Machine-learning estimates, not calculations

Formula  Symmetry  Case  Theory  Result
wurtzite GaN  P6<sub>3</sub>mc  defect pair of nickel at the gallium position and tungsten at the gallium position  surrogate hybrid DFT (HSE06)  pairing energy for Ni<sub>Ga</sub><sup>-</sup> + W<sub>Ga</sub><sup>+</sup> → (Ni<sub>Ga</sub>–W<sub>Ga</sub>)<sup>0</sup> (isolated defects minus complex) 0.57 eV
HfZrO<sub>4</sub>  Pc  defect pair of lithium at the hafnium position and manganese in an interstitial position, an ordered alloy  estimated hybrid DFT (HSE06)  pairing energy for Li<sub>Hf</sub><sup>3-</sup> + Mn<sub>i</sub><sup>-</sup> → (Li<sub>Hf</sub>–Mn<sub>i</sub>)<sup>4-</sup> (isolated defects minus complex) 0.04 eV
zinc-blende GaSb  F-43m  defect pair of hafnium at the gallium position and tin at the gallium position  ML-estimated hybrid DFT (HSE06)  pairing energy for Hf<sub>Ga</sub><sup>+</sup> + Sn<sub>Ga</sub><sup>+</sup> + 2 e⁻ → (Hf<sub>Ga</sub>–Sn<sub>Ga</sub>)<sup>0</sup> (isolated defects minus complex) -0.18 eV
monoclinic HfO2  P21/c  Nb on Hf's site next to Ti on Hf's site  ML-hybrid DFT (HSE06)  pairing energy for E<sub>F</sub> at midgap (isolated defects minus complex) 0.08 eV
h-BN  -  defect pair of lutetium at the boron position and a vacancy on the boron sublattice  ML-estimated hybrid DFT (HSE06)  pairing energy for Lu<sub>B</sub><sup>0</sup> + V<sub>B</sub><sup>-</sup> → (Lu<sub>B</sub>–V<sub>B</sub>)<sup>-</sup> (isolated defects minus complex) 2.77 eV
4H-SiC  P6<sub>3</sub>mc  defect pair of lutetium at the silicon position and zinc at the silicon position  ML-estimated hybrid DFT (HSE06)  pairing energy for Lu<sub>Si</sub><sup>-</sup> + Zn<sub>Si</sub><sup>-</sup> → (Lu<sub>Si</sub>–Zn<sub>Si</sub>)<sup>2-</sup> (isolated defects minus complex) 0.14 eV
alpha-Al2O3  R-3c  vacancy of O next to interstitial Co  ML-predicted hybrid DFT (HSE06)  pairing energy for V<sub>O</sub><sup>0</sup> + Co<sub>i</sub><sup>0</sup> → (V<sub>O</sub>–Co<sub>i</sub>)<sup>0</sup> (isolated defects minus complex) 1.89 eV
beta-Si<sub>3</sub>N<sub>4</sub>  -  defect pair of magnesium at the silicon position and niobium at the silicon position  estimated hybrid DFT (HSE06)  pairing energy for neutral defects (isolated defects minus complex) 3.58 eV
rutile GeO<sub>2</sub>  -  defect pair of aluminum at the germanium position and beryllium at the germanium position  estimated hybrid DFT (HSE06)  pairing energy for Al<sub>Ge</sub><sup>-</sup> + Be<sub>Ge</sub><sup>0</sup> → (Al<sub>Ge</sub>–Be<sub>Ge</sub>)<sup>-</sup> (isolated defects minus complex) 0.4 eV
ZnTe  F-43m  defect pair of phosphorus at the tellurium position and vanadium in an interstitial position  ML-predicted hybrid DFT (HSE06)  pairing energy for neutral defects (isolated defects minus complex) 2.52 eV
2H-WSe2  P63/mmc  Mg on W's site next to Mo on W's site  ML-hybrid DFT (HSE06)  pairing energy for E<sub>F</sub> at the CBM (isolated defects minus complex) -0.13 eV
diamond-cubic Ge  Fd-3m  In on Ge's site next to interstitial N  ML-estimated hybrid DFT (HSE06)  pairing energy for In<sub>Ge</sub><sup>-</sup> + N<sub>i</sub><sup>+</sup> → (In<sub>Ge</sub>–N<sub>i</sub>)<sup>0</sup> (isolated defects minus complex) 0.75 eV
cubic diamond (C)  -  defect pair of a beryllium substitutional and copper in an interstitial position  surrogate hybrid DFT (HSE06)  pairing energy for Be<sub>C</sub><sup>-</sup> + Cu<sub>i</sub><sup>+</sup> → (Be<sub>C</sub>–Cu<sub>i</sub>)<sup>0</sup> (isolated defects minus complex) 3.17 eV
β-Ga2O3  C2/m  Sn on Ga's site next to interstitial Ga  estimated hybrid DFT (HSE06)  pairing energy for Fermi level at the host's own trapped hole's level (isolated defects minus complex) -1.18 eV
wurtzite AlN  P63mc  Be on Al's site next to interstitial N  ML-estimated hybrid DFT (HSE06)  pairing energy for Be<sub>Al</sub><sup>-</sup> + N<sub>i</sub><sup>0</sup> → (Be<sub>Al</sub>–N<sub>i</sub>)<sup>-</sup> (isolated defects minus complex) 0.94 eV
α-quartz SiO<sub>2</sub>  -  defect pair of phosphorus at the silicon position and lithium in an interstitial position  surrogate hybrid DFT (HSE06)  pairing energy for E<sub>F</sub> at midgap (isolated defects minus complex) -1.33 eV
wurtzite ZnO  -  defect pair of manganese at the zinc position and titanium at the zinc position  surrogate hybrid DFT (HSE06)  pairing energy for E<sub>F</sub> at midgap (isolated defects minus complex) 0.19 eV
monoclinic ZrO<sub>2</sub>  -  defect pair of nitrogen at the oxygen position and the oxygen self-interstitial  ML-estimated hybrid DFT (HSE06)  pairing energy for Fermi level at the host's own trapped hole's level (isolated defects minus complex) 0.37 eV
alpha-SnO  P4/nmm  defect pair of lithium at the tin position and lithium in an interstitial position  ML-hybrid DFT (HSE06)  pairing energy for E<sub>F</sub> at the CBM (isolated defects minus complex) 0.59 eV
zinc-blende InP  F-43m  defect pair of manganese at the indium position and a vacancy on the indium sublattice  surrogate hybrid DFT (HSE06)  pairing energy for Mn<sub>In</sub><sup>-</sup> + V<sub>In</sub><sup>2-</sup> → (Mn<sub>In</sub>–V<sub>In</sub>)<sup>3-</sup> (isolated defects minus complex) -0.2 eV
cassiterite (SnO<sub>2</sub>)  -  defect pair of tellurium at the oxygen position and chlorine in an interstitial position  estimated hybrid DFT (HSE06)  pairing energy for Te<sub>O</sub><sup>4+</sup> + Cl<sub>i</sub><sup>+</sup> → (Te<sub>O</sub>–Cl<sub>i</sub>)<sup>5+</sup> (isolated defects minus complex) -0.58 eV
c-Si  -  defect pair of carbon in an interstitial position and sodium in an interstitial position  ML-estimated hybrid DFT (HSE06)  pairing energy for E<sub>F</sub> at midgap (isolated defects minus complex) 0.64 eV
zinc-blende GaAs  -  defect pair of silver at the gallium position and a vacancy on the arsenic sublattice  ML-predicted hybrid DFT (HSE06)  pairing energy for Ag<sub>Ga</sub><sup>2-</sup> + V<sub>As</sub><sup>+</sup> → (Ag<sub>Ga</sub>–V<sub>As</sub>)<sup>-</sup> (isolated defects minus complex) 1.6 eV
InGaZnO<sub>4</sub>  P2/m  defect pair of aluminum at the indium position and lanthanum at the gallium position, an ordered alloy  estimated hybrid DFT (HSE06)  pairing energy for Al<sub>In</sub><sup>0</sup> + La<sub>Ga</sub><sup>0</sup> → (Al<sub>In</sub>–La<sub>Ga</sub>)<sup>0</sup> (isolated defects minus complex) 0.26 eV
zinc-blende ZnS  F-43m  Na on Zn's site next to interstitial F  ML-predicted hybrid DFT (HSE06)  pairing energy for Na<sub>Zn</sub><sup>-</sup> + F<sub>i</sub><sup>0</sup> → (Na<sub>Zn</sub>–F<sub>i</sub>)<sup>-</sup> (isolated defects minus complex) 0.59 eV
C-type Y<sub>2</sub>O<sub>3</sub>  -  defect pair of indium at the yttrium position and nitrogen at the oxygen position  surrogate hybrid DFT (HSE06)  pairing energy for In<sub>Y</sub><sup>0</sup> + N<sub>O</sub><sup>-</sup> → (In<sub>Y</sub>–N<sub>O</sub>)<sup>-</sup> (isolated defects minus complex) 0.38 eV
cubic In<sub>2</sub>O<sub>3</sub>  -  defect pair of beryllium at the indium position and molybdenum at the indium position  estimated hybrid DFT (HSE06)  pairing energy for Be<sub>In</sub><sup>-</sup> + Mo<sub>In</sub><sup>3+</sup> → (Be<sub>In</sub>–Mo<sub>In</sub>)<sup>2+</sup> (isolated defects minus complex) 1.49 eV
zinc-blende GaP  -  defect pair of scandium at the gallium position and scandium at the gallium position  estimated hybrid DFT (HSE06)  pairing energy for Sc<sub>Ga</sub><sup>0</sup> + Sc<sub>Ga</sub><sup>0</sup> → (Sc<sub>Ga</sub>–Sc<sub>Ga</sub>)<sup>0</sup> (isolated defects minus complex) 0.02 eV
2H-MoS<sub>2</sub>  P6<sub>3</sub>/mmc  defect pair of lithium at the molybdenum position and phosphorus at the sulfur position  surrogate hybrid DFT (HSE06)  pairing energy for Li<sub>Mo</sub><sup>0</sup> + P<sub>S</sub><sup>-</sup> → (Li<sub>Mo</sub>–P<sub>S</sub>)<sup>-</sup> (isolated defects minus complex) 1.05 eV
sinoite (Si<sub>2</sub>N<sub>2</sub>O)  -  defect pair of carbon at the nitrogen position and yttrium at the silicon position  ML-estimated hybrid DFT (HSE06)  pairing energy for C<sub>N</sub><sup>-</sup> + Y<sub>Si</sub><sup>-</sup> → (C<sub>N</sub>–Y<sub>Si</sub>)<sup>2-</sup> (isolated defects minus complex) -1.28 eV
tetragonal SrTiO<sub>3</sub>  I4/mcm  defect pair of nitrogen at the oxygen position and yttrium at the strontium position  ML-predicted hybrid DFT (HSE06)  pairing energy for N<sub>O</sub><sup>5+</sup> + Y<sub>Sr</sub><sup>+</sup> → (N<sub>O</sub>–Y<sub>Sr</sub>)<sup>6+</sup> (isolated defects minus complex) 0.01 eV
zinc-blende SiGe  F-43m  defect pair of arsenic at the germanium position and carbon in an interstitial position, an ordered alloy  estimated hybrid DFT (HSE06)  pairing energy for E<sub>F</sub> at the VBM (isolated defects minus complex) 0.16 eV